Estimates, from a fitted model

Columns: ML-estimated Young's modulus [gigapascals]; ML-estimated formation enthalpy [eV/at.]; ML-estimated characteristic Debye temperature [K]
NaTi₆C₆O₄: 250, -1.61, 692
Ta0.42Zr0.58C: 484, -0.99, 648
Ni₀.₆₉Au₀.₃₁: 157, 0.01, 291
Ta4TiSn4C: 183, -0.35, 272
KH₂: 24.2, -0.25, 323
Hf₆Ta₄C₇N₃: 466, -1.24, 523
Ba₂Pr₂Ru₂NiO₁₀: 152, -2.48, 363
Ta₂SnC: 222, -0.45, 297
Ni₀.₄₇Co₁.₅₃O: 143, -0.82, 395
Ga1.75Sb0.25Se0.015: 68, -0.06, 235
CaMg₂Al₂Ge₃: 84, -0.37, 347
C₆Ti₄WZr: 467, -0.85, 751
CoBi₂O₄: 67, -1.28, 235
Ba₁.₉₈Sr₀.₀₂YbNbCe₀.₀₁₈O₆.₀₄: 184, -3.46, 401
ordered Hf₀.₂₅Ti₀.₇₅C (Pm3̄m, #221): 440, -0.98, 752
Au₀.₉₅Ag₀.₀₅ (Fm3̄m, #225): 80, 0.02, 168
Mo₀.₉₈Rh₀.₀₂: 316, -0.01, 447
Cd₈Au₇: 64, -0.21, 166
DyCGe: 138, -0.48, 320
Ti₀.₅₂₉₂Li₀.₀₁₀₈Ta₀.₃₈V₀.₀₈C: 496, -0.86, 701
Zr₃AlCO: 244, -1.50, 483
Ta0.94Nb0.06C0.94: 509, -0.74, 599
Nb₀.₉₄Mn₀.₀₆C: 449, -0.66, 741
Ti3AgB2: 240, -0.61, 540